Estimated by a model fitted to DFT

ML-predicted r²SCAN+rVV10 gives In2S3 (001) (I41/amd) on AgTcO4 (001) (I41/a) a work of separation per unit area of 0.6 J/m^2. ML-predicted r²SCAN+rVV10 predicts that Pm-3m SrTl(110) on R-3m NaYS2(10-14) (remark: this method failed a lab check: work of separation) has a work of separation per unit area of 0.7 J/m^2. ML-predicted r²SCAN+rVV10 gives P6/mmm AlB2(10-12) on P6/mmm MgB2(10-10) a work of separation per unit area of 3.4 J/m^2. ML-predicted r²SCAN+rVV10 predicts that YPt2 (110) (Fd-3m) on HgPo (110) (Fm-3m) has a work of separation per unit area of 2.1 J/m^2. ML-predicted r²SCAN+rVV10 predicts that Pnnm Pd2B(110) on Pm-3m PbTiO3(110) (remark: this method failed a lab check: work of separation) has a work of separation per unit area of 1.1 J/m^2. ML-predicted r²SCAN+rVV10 gives Bi4Se3 (0001) (R-3m) on Co (111) (Fm-3m) a work of separation per unit area of 1.4 J/m^2. ML-predicted r²SCAN+rVV10 predicts that TiIr3 (110) (Pm-3m) on Sc2C (01-11) (P-3m1) has a work of separation per unit area of 4.1 J/m^2. ML-predicted r²SCAN+rVV10 gives I41/amd Mo2N(101) on Cmcm YGe3(010) a work of separation per unit area of 4 J/m^2. ML-predicted r²SCAN+rVV10 predicts that Na (110) (Im-3m) on CdP2 (100) (Pna21) (remark: this method failed a lab check: work of separation) has a work of separation per unit area of 0.9 J/m^2. ML-predicted r²SCAN+rVV10 predicts that Pd7Se4 (010) (P21212) on Nb3Ge (110) (Pm-3n) has a work of separation per unit area of 4.5 J/m^2. ML-predicted r²SCAN+rVV10 predicts that the RuAl (110)/B-type pentoxide-type Ta2O5 (110) interface (remark: this method failed a lab check: a work of adhesion's change between two substrates) has an interface separation energy of 1.3 J/m^2. ML-predicted r²SCAN+rVV10 predicts that TaB2 (10-11) (P6/mmm) on HoMg (110) (Pm-3m) has a work of separation per unit area of 2.9 J/m^2.